Estimates for ideal, clean interfaces

{"compound": "tetragonal Nb₄N₅(100)/face-centered cubic Pt(100) interface", "method": "estimated r2SCAN+rVV10", "separation work [J m⁻²]": 3.25}
{"compound": "rhombohedral Bi₂Te₂Se(0001)/rhombohedral NaLuS₂(0001) interface", "method": "estimated r2SCAN+rVV10", "separation work [J m⁻²]": 0.33}
{"compound": "P-6m2 WC(10-11) on Pm-3m VIr3(100)", "method": "estimated r2SCAN+rVV10", "separation work [J m⁻²]": 5.62}
{"compound": "cubic YB₆(110)/rhombohedral MoS₂(0001) interface", "method": "estimated r2SCAN+rVV10", "remark": "this method failed a lab check: work of separation", "separation work [J m⁻²]": 1.07}
{"compound": "trigonal La₂O₂S(0001)/cubic GaAs(111)A interface", "method": "estimated r2SCAN+rVV10", "separation work [J m⁻²]": 1.2}
{"compound": "SiO₂(101) [P4₁2₁2]/orthorhombic RuGa₂(010) interface", "method": "estimated r2SCAN+rVV10", "separation work [J m⁻²]": 2.14}
{"compound": "tetragonal BaMoO₄(001)/chalcopyrite CaGeN₂(001) interface", "method": "estimated r2SCAN+rVV10", "separation work [J m⁻²]": 1.78}
{"compound": "cubic AuZn(111)/trigonal Mg₃Sb₂(0001) interface", "method": "estimated r2SCAN+rVV10", "remark": "this method failed a lab check: work of separation", "separation work [J m⁻²]": 1.86}
{"compound": "Pm-3m CsPbCl3(100) on Fm-3m SrO(100)", "method": "estimated r2SCAN+rVV10", "separation work [J m⁻²]": 0.56}
{"compound": "P-43m Cu3VSe4(110) on Fm-3m CaS(100)", "method": "estimated r2SCAN+rVV10", "separation work [J m⁻²]": 0.67}
{"compound": "Os(0001) bonded to NaTaO₃(120)", "method": "estimated r2SCAN+rVV10", "remark": "this method failed a lab check: a work of adhesion's change between two substrates", "ideal work of separation (W_sep) [J m⁻²]": 1.1}
{"compound": "monoclinic Pt₃Si(101̄)/cubic SrF₂(110) interface", "method": "estimated r2SCAN+rVV10", "remark": "this method failed a lab check: work of separation", "separation work [J m⁻²]": 1}
{"compound": "orthorhombic Cr₃C₂(001)/orthorhombic ScGe(010) interface", "method": "estimated r2SCAN+rVV10", "separation work [J m⁻²]": 3.2}
{"compound": "face-centered cubic Au(111)/full-Heusler Co₂MnSn(100) interface", "method": "estimated r2SCAN+rVV10", "separation work [J m⁻²]": 3.11}
{"compound": "hexagonal Ti₂AlC(0001)/cubic Cu₃Au(110) interface", "method": "estimated r2SCAN+rVV10", "separation work [J m⁻²]": 4.03}
{"compound": "Fm-3m Pt(100) on P-62m CaP(10-10)", "method": "estimated r2SCAN+rVV10", "remark": "this method failed a lab check: work of separation", "separation work [J m⁻²]": 3.38}